According to ML-r2SCAN+rVV10, non-crystalline WTiBiOx (W:Ti:Bi = 63:27:10) (remark: a learned potential made the glass) has a gravimetric density of 5.5 g cm⁻³. At the ML-r2SCAN level, a-Hf–Fe (62 at.% Hf and 38 at.% Fe) (remark: a learned potential made the glass) shows a gravimetric density of 12.7 g cm⁻³. At the ML-r2SCAN+rVV10 level, non-crystalline InSnMgOx (In:Sn:Mg = 47:36:17) (remark: a learned potential made the glass) shows a gravimetric density of 6.3 g cm⁻³. According to ML-r2SCAN+rVV10, amorphous P16Ge84 (remark: a learned potential made the glass) has a gravimetric density of 5.0 g cm⁻³. According to ML-r2SCAN+rVV10, non-crystalline In–Ni–Si–S (66 at.% In, 8 at.% Ni, 4 at.% Si and 22 at.% S) (remark: a learned potential made the glass) has a gravimetric density of 6.0 g cm⁻³. At the ML-r2SCAN+rVV10 level, non-crystalline Y–Ge–As–Te (11 at.% Y, 21 at.% Ge, 20 at.% As and 48 at.% Te) (remark: a learned potential made the glass) shows a gravimetric density of 5.3 g cm⁻³. At the ML-r2SCAN+rVV10 level, amorphous Y57Pt22Zn21 oxide (remark: a learned potential made the glass) shows a gravimetric density of 6.2 g cm⁻³. According to ML-r2SCAN+rVV10, amorphous Al89Ge9Zr2 oxide (remark: a learned potential made the glass) has a gravimetric density of 3.4 g cm⁻³. According to ML-r2SCAN+rVV10, non-crystalline SnGaAlOx (Sn:Ga:Al = 61:22:17) (remark: a learned potential made the glass) has a gravimetric density of 5.9 g cm⁻³. At the ML-r2SCAN+rVV10 level, amorphous Sb24Ga23Se53 (remark: a learned potential made the glass) shows a gravimetric density of 5.1 g cm⁻³. According to ML-r2SCAN+rVV10, amorphous Zn49Ge36Ni9Al6 oxide (remark: a learned potential made the glass) has a gravimetric density of 4.9 g cm⁻³. At the ML-r2SCAN+rVV10 level, non-crystalline HfSrAlOx (Hf:Sr:Al = 47:29:24) (remark: a learned potential made the glass) shows a gravimetric density of 6.5 g cm⁻³. At the ML-r2SCAN level, a-Zr–Y–P (49 at.% Zr, 31 at.% Y and 20 at.% P) (remark: a learned potential made the glass) shows a gravimetric density of 5.4 g cm⁻³. According to ML-r2SCAN+rVV10, non-crystalline Ge–As–Se (31 at.% Ge, 17 at.% As and 52 at.% Se) (remark: a learned potential made the glass) has a gravimetric density of 4.5 g cm⁻³. At the ML-r2SCAN+rVV10 level, non-crystalline SiYTaOx (Si:Y:Ta = 74:17:9) (remark: a learned potential made the glass) shows a gravimetric density of 3.3 g cm⁻³. According to ML-r2SCAN+rVV10, amorphous Si60Hf16Mg14B10 oxynitride with 7% N (remark: a learned potential made the glass) has a gravimetric density of 3.6 g cm⁻³.